ScGa$_{3}$S$_{6}$ in P3$_{1}$ was studied in ML-r2SCAN, where its Tr(κ$_{L}$)/3 of the isotopically pure material at 300 K (BTE, r2SCAN functional) equals 4.5 W m-1 K-1.
Within ML-r2SCAN, an YNiSi(010) slab in Pnma is found to have a WF of 3.67 eV.
Within ML-r2SCAN, the Ni host with P solute at T = 400 K is found to have a segregation free energy at grain boundaries (ΔF$_{seg}$) of -1.08 eV.
Within ML-r2SCAN+rVV10, SnAl3Te4 in P31m is found to have a G of 13.6 GPa.
Within ML-r2SCAN, a Na$_{3}$Ge$_{2}$Ir$_{3}$Au$_{4}$S$_{12}$(20$\bar{1}$) slab in C2/m is found to have a surface formation energy of 0.51 J m-2.
Within ML-PBEsol, Ba4Al3Si5 in P-6m2 is found to have a compression modulus of 52 GPa.
ordered TlGa$_{0.5}$Al$_{0.5}$P$_{2}$ in I$\bar{4}$ was studied in ML-r2SCAN+rVV10, where its predicted band gap equals 0.99 eV.
Within ML-r2SCAN, MoRu on amorphous Al2O3 with 7 O/nm² between them (remark: a learned potential made the glass) is found to have an ideal work of separation with unrelaxed surfaces of 1.93 J m-2.
Within ML-r2SCAN, Si(SeO$_{4}$)$_{2}$ in C2/c is found to have a clamped-ion permittivity ε$_{∞}$ computed with the r2SCAN functional of 2.70.
Within ML-r2SCAN, the Se–Te antisite pair in W$_{3}$TeSe$_{5}$ in Cm (charge: 0) is found to have a ΔE for site exchange of a nearby atom pair of -0.15 eV.
Ca10(O2)(GeO4)6 in P1 was studied in ML-r2SCAN, where its predicted band gap equals 3.35 eV.
ThSiO$_{4}$(110) contacted by Ta$_{3}$Al$_{2}$C(100) was studied in ML-r2SCAN+rVV10 with HSE06 band edges (remark: this method failed a lab check), where its Schottky barrier Φ$_{n}$ equals 1.81 eV.